Surrogate-model predictions

With ML-predicted r²SCAN+rVV10, we obtain for tetragonal LuVO4(100) covered by rhombohedral CuRhO2(10-14) a work of separation W_sep of 0.78 J/m². With ML-predicted r²SCAN+rVV10, we obtain for Pm-3m YZn(100) on P63/mmc Cr2AlC(0001) a work of separation W_sep of 3.8 J/m².